{"formula": "double perovskite Sr2ErTaO6", "xc": "ML-r²SCAN", "remark": "without LO-TO splitting", "highest optical phonon frequency at Γ [cm^-1]": 813}